Estimates, from a fitted model

# ML-estimated band gap E_g [electronvolts]; ML-estimated fusion temperature [K]; ML-estimated static relative permittivity; ML-estimated thermal conductivity k [W/(m K)]; ML-estimated α_L [ppm/K]
Mn0.02Se0.98 is 1.77 494 11.7 1.35 32
tetragonal CuGa₀.₆₆In₀.₃₄Se₂ [I-42d, No. 122] is 1.36 1242 11.2 3.49 9
Rb₂Mo₂Te₂O₁₁ is 3.42 979 16.1 1.10 20
KCa₀.₆Ni₀.₄F₃ is 5.74 1428 6.7 2.94 18
CuIn₀.₁₃Al₀.₈₇S₂ is 3.05 1462 7.9 2.43 7.9
RbAsO3 [Pbcm] is 4.93 903 6.7 2.07 29
Ca₁.₇₆₄H₂.₅₂₉Cl₀.₀₂Br₀.₉₈ is 3.60 1142 10.5 2.93 21
AgCdGaS₃ is 2.41 1257 8.9 0.95 5.4